amorphous Ta36Zr27Hf20Ge17 oxide by ML-r2SCAN+rVV10 (remark: a learned potential made the glass) => mass density ρ$_{m}$ 6.87 g/cm³
amorphous 79.8HfO$_{2}$–9.3Y$_{2}$O$_{3}$–10.9SiO$_{2}$ (mol%) by ML-r2SCAN+rVV10 (remark: a learned potential made the glass) => mass density ρ$_{m}$ 8.11 g/cm³
amorphous 57Ta$_{2}$O$_{5}$–31Bi$_{2}$O$_{3}$–12Nb$_{2}$O$_{5}$ (mol%) by ML-r2SCAN+rVV10 (remark: a learned potential made the glass) => mass density ρ$_{m}$ 7.62 g/cm³
amorphous Y48Ta47Ti5 oxide by ML-r2SCAN+rVV10 (remark: a learned potential made the glass) => mass density ρ$_{m}$ 6.76 g/cm³
amorphous 67.5GeO$_{2}$–17.2Al$_{2}$O$_{3}$–15.2B$_{2}$O$_{3}$ (mol%) by ML-r2SCAN+rVV10 (remark: a learned potential made the glass) => mass density ρ$_{m}$ 3.27 g/cm³
amorphous 60.6GeO$_{2}$–14.3B$_{2}$O$_{3}$–25.1SiO$_{2}$ (mol%) by ML-r2SCAN+rVV10 (remark: a learned potential made the glass) => mass density ρ$_{m}$ 2.96 g/cm³
amorphous 75.5SiO$_{2}$–18.1TiO$_{2}$–4.3B$_{2}$O$_{3}$–2.1Al$_{2}$O$_{3}$ (mol%) by ML-r2SCAN+rVV10 (remark: a learned potential made the glass) => mass density ρ$_{m}$ 2.36 g/cm³
amorphous C93B7 oxynitride with 35% N by ML-r2SCAN+rVV10 (remark: a learned potential made the glass) => mass density ρ$_{m}$ 3.23 g/cm³
amorphous Fe$_{56}$B$_{31}$Zr$_{13}$ by ML-r²SCAN (remark: a learned potential made the glass) => mass density ρ$_{m}$ 6.95 g/cm³
amorphous Fe56Hf20Ni24 by ML-r²SCAN (remark: a learned potential made the glass) => mass density ρ$_{m}$ 10.05 g/cm³
amorphous Fe87B9P4 by ML-r²SCAN (remark: a learned potential made the glass) => mass density ρ$_{m}$ 7.40 g/cm³
amorphous Fe61Co20Ta19 by ML-r²SCAN (remark: a learned potential made the glass) => mass density ρ$_{m}$ 10.41 g/cm³
amorphous Si49Te34Fe17 oxide by ML-r2SCAN+rVV10 (remark: a learned potential made the glass) => mass density ρ$_{m}$ 3.84 g/cm³
amorphous 80ZrO$_{2}$–20WO$_{3}$ (mol%) by ML-r2SCAN+rVV10 (remark: a learned potential made the glass) => mass density ρ$_{m}$ 5.78 g/cm³
amorphous La48Hf26Ti26 oxide by ML-r2SCAN+rVV10 (remark: a learned potential made the glass) => mass density ρ$_{m}$ 6.52 g/cm³
amorphous 64.2In$_{2}$O$_{3}$–19.3Ga$_{2}$O$_{3}$–16.5SiO$_{2}$ (mol%) by ML-r2SCAN+rVV10 (remark: a learned potential made the glass) => mass density ρ$_{m}$ 6.18 g/cm³
amorphous Ni$_{74}$Nb$_{18}$Si$_{8}$ by ML-r²SCAN (remark: a learned potential made the glass) => mass density ρ$_{m}$ 8.69 g/cm³
amorphous Hf47Ta27Si19Ti7 oxide by ML-r2SCAN+rVV10 (remark: a learned potential made the glass) => mass density ρ$_{m}$ 7.15 g/cm³
amorphous Nb54B46 by ML-r²SCAN (remark: a learned potential made the glass) => mass density ρ$_{m}$ 7.27 g/cm³
amorphous 66ZrO$_{2}$–34TiO$_{2}$ (mol%) by ML-r2SCAN+rVV10 (remark: a learned potential made the glass) => mass density ρ$_{m}$ 5.03 g/cm³
amorphous Te34W23Ga22Zn21 oxide by ML-r2SCAN+rVV10 (remark: a learned potential made the glass) => mass density ρ$_{m}$ 5.61 g/cm³
amorphous 59SnO$_{2}$–31ZrO$_{2}$–10GeO$_{2}$ (mol%) by ML-r2SCAN+rVV10 (remark: a learned potential made the glass) => mass density ρ$_{m}$ 6.00 g/cm³
amorphous In$_{15}$Te$_{81}$Se$_{4}$ by ML-r2SCAN+rVV10 (remark: a learned potential made the glass) => mass density ρ$_{m}$ 5.76 g/cm³
amorphous Zr$_{0.59}$Hf$_{0.24}$Si$_{0.11}$P$_{0.06}$O$_{1.259}$N$_{0.514}$ by ML-r2SCAN+rVV10 (remark: a learned potential made the glass) => mass density ρ$_{m}$ 6.16 g/cm³